ML estimates for known or invented materials:

According to ML-r2SCAN+rVV10, amorphous S32Se68 (remark: a learned potential made the glass) has a formation energy of 0.1 eV/atom.

According to ML-r²SCAN, a-Ta$_{0.44}$Co$_{0.27}$B$_{0.29}$ (remark: a learned potential made the glass) has a formation energy of -0.2 eV/atom.

At the ML-r2SCAN+rVV10 level, amorphous As51Si23Se26 (remark: a learned potential made the glass) shows a formation energy of -0.1 eV/atom.

At the ML-r2SCAN+rVV10 level, non-crystalline Sn$_{0.68}$Si$_{0.32}$O$_{2}$ (remark: a learned potential made the glass) shows a formation energy of -2.1 eV/atom.

According to ML-r²SCAN, amorphous Cu63Ir32Zr5 (remark: a learned potential made the glass) has a formation energy of 0.0 eV/atom.

At the ML-r2SCAN+rVV10 level, non-crystalline Ti$_{0.48}$Sn$_{0.36}$Zn$_{0.16}$O$_{1.84}$ (remark: a learned potential made the glass) shows a formation energy of -2.5 eV/atom.

At the ML-r2SCAN+rVV10 level, amorphous Se65Si19Ti10Al6 oxide (remark: a learned potential made the glass) shows a formation energy of -1.7 eV/atom.

At the ML-r²SCAN level, a-Co$_{0.68}$Zr$_{0.07}$B$_{0.25}$ (remark: a learned potential made the glass) shows a formation energy of -0.1 eV/atom.

According to ML-r2SCAN+rVV10, amorphous Sb38Ge18Sn13S31 (remark: a learned potential made the glass) has a formation energy of -0.1 eV/atom.

At the ML-r2SCAN+rVV10 level, amorphous Sn36Si64 (remark: a learned potential made the glass) shows a formation energy of 0.2 eV/atom.

According to ML-r2SCAN+rVV10, amorphous Si77Ta21Ti2 oxide (remark: a learned potential made the glass) has a formation energy of -3.0 eV/atom.

At the ML-r2SCAN+rVV10 level, non-crystalline Ge$_{0.46}$Sb$_{0.27}$Se$_{0.27}$ (remark: a learned potential made the glass) shows a formation energy of 0.0 eV/atom.